Estimated by a model fitted to DFT

At the surrogate HSE06 level, B on Ge's site next to In on Ge's site in rutile GeO2 (P42/mnm) shows a pair binding energy for Fermi level in the middle of the gap (isolated defects minus complex) of -0.09 eV.
According to estimated r²SCAN, vacancy-mediated Ag diffusion on the Si sublattice in C54 TiSi2 has a migration barrier of 1.34 eV.
At the ML-HSE06 level, the complex formed by Se incorporated on the O sublattice and Ga incorporated on the Si sublattice (SeO–GaSi) in alpha-quartz SiO2 (P3221, #154) shows a pair binding energy for Ga_Si^{-1} + Se_O^{+1} → (Ga_Si–Se_O)^{0} (isolated defects minus complex) of 2.12 eV.
According to ML-HSE06, the complex formed by interstitial Cl and a Sn substitutional (Cl_i–Sn_C) in cubic diamond (C) (remark: shallow levels aren't counted) has an acceptor level (-1/0) above E_v of 4.11 eV.